ML-r²SCAN gives amorphous La0.47Si0.45Mg0.08OxNy (N/(N+O) = 0.34) (remark: a learned potential made the glass) a predicted bandgap with tail states of 3.06 eV.
ML-r2SCAN+D3 predicts that amorphous As37Ge19Se34Si10 (remark: a learned potential made the glass) has a predicted bandgap without tail states of 1.47 eV.
ML-r²SCAN predicts that amorphous S57Ta35P8 oxide (remark: a learned potential made the glass) has a predicted bandgap with tail states of 3.39 eV.
ML-r2SCAN+D3 predicts that amorphous Ga16Se68Si16 (remark: a learned potential made the glass) has a predicted bandgap without tail states of 1.85 eV.
ML-HSE gives amorphous Al0.61Mg0.39OxNy (N/(N+O) = 0.26) (remark: a learned potential made the glass) a predicted bandgap with tail states of 3.60 eV.
ML-HSE gives amorphous As25S55Se20 (remark: a learned potential made the glass) a predicted bandgap without tail states of 2.60 eV.
ML-r2SCAN+D3 predicts that amorphous As31Ge29Se6Si6Te28 (remark: a learned potential made the glass) has a predicted bandgap without tail states of 1.13 eV.
ML-r2SCAN+D3 gives amorphous Ge19S14Se54Si13 (remark: a learned potential made the glass) a predicted bandgap without tail states of 1.93 eV.
ML-HSE predicts that amorphous Si0.7La0.3OxNy (N/(N+O) = 0.26) (remark: a learned potential made the glass) has a predicted bandgap with tail states of 4.51 eV.
ML-HSE gives amorphous As54Se46 (remark: a learned potential made the glass) a predicted bandgap without tail states of 2.04 eV.
ML-HSE predicts that amorphous As76Y24 oxide (remark: a learned potential made the glass) has a predicted bandgap with tail states of 4.61 eV.
ML-HSE predicts that amorphous As45Sb24Te31 (remark: a learned potential made the glass) has a predicted bandgap without tail states of 1.28 eV.
ML-r2SCAN+D3 predicts that amorphous As53Te47 (remark: a learned potential made the glass) has a predicted bandgap without tail states of 1.02 eV.
ML-HSE gives amorphous Si0.64Sc0.22La0.14OxNy (N/(N+O) = 0.3) (remark: a learned potential made the glass) a predicted bandgap with tail states of 4.39 eV.
ML-HSE gives amorphous Si0.42Ti0.33Al0.25OxNy (N/(N+O) = 0.2) (remark: a learned potential made the glass) a predicted bandgap with tail states of 3.28 eV.
ML-r2SCAN+D3 gives amorphous As11Si12Ge52Te25 (remark: a learned potential made the glass) a predicted bandgap without tail states of 1.15 eV.
ML-r2SCAN+D3 gives amorphous Se76Te24 (remark: a learned potential made the glass) a predicted bandgap without tail states of 1.20 eV.
ML-HSE predicts that amorphous As55Al45 oxynitride with 35% N (remark: a learned potential made the glass) has a predicted bandgap with tail states of 3.55 eV.
ML-r²SCAN predicts that amorphous Si0.49Ta0.4Y0.11OxNy (N/(N+O) = 0.32) (remark: a learned potential made the glass) has a predicted bandgap with tail states of 2.64 eV.
ML-HSE predicts that amorphous Ge18Si16Te66 (remark: a learned potential made the glass) has a predicted bandgap without tail states of 1.42 eV.
ML-HSE predicts that amorphous Al8Ga38Ge25Sb29 (remark: a learned potential made the glass) has a predicted bandgap without tail states of 1.62 eV.
ML-r²SCAN gives amorphous Si0.69Ti0.31OxNy (N/(N+O) = 0.22) (remark: a learned potential made the glass) a predicted bandgap with tail states of 2.12 eV.
ML-HSE gives amorphous Si0.57Y0.43O1.785 (remark: a learned potential made the glass) a predicted bandgap with tail states of 5.75 eV.
ML-HSE gives amorphous Ti0.45Si0.35Zr0.2OxNy (N/(N+O) = 0.26) (remark: a learned potential made the glass) a predicted bandgap with tail states of 3.13 eV.
ML-HSE predicts that amorphous Sb12Si24Te64 (remark: a learned potential made the glass) has a predicted bandgap without tail states of 1.66 eV.
ML-r²SCAN gives amorphous Si0.52Sr0.37Al0.11O1.575 (remark: a learned potential made the glass) a predicted bandgap with tail states of 4.32 eV.
ML-r2SCAN+D3 gives amorphous Ga18Ge31S31Te20 (remark: a learned potential made the glass) a predicted bandgap without tail states of 1.44 eV.
ML-HSE predicts that amorphous Al0.56Si0.35Ti0.09O1.72 (remark: a learned potential made the glass) has a predicted bandgap with tail states of 4.53 eV.
ML-r²SCAN predicts that amorphous Ga0.53Al0.47O1.5 (remark: a learned potential made the glass) has a predicted bandgap with tail states of 3.46 eV.
ML-HSE gives amorphous As30Se25Te45 (remark: a learned potential made the glass) a predicted bandgap without tail states of 1.53 eV.
ML-r²SCAN gives amorphous Ga48Y31Mg14Ti7 oxide (remark: a learned potential made the glass) a predicted bandgap with tail states of 3.55 eV.
ML-HSE predicts that amorphous Si0.85Al0.15O1.925 (remark: a learned potential made the glass) has a predicted bandgap with tail states of 6.17 eV.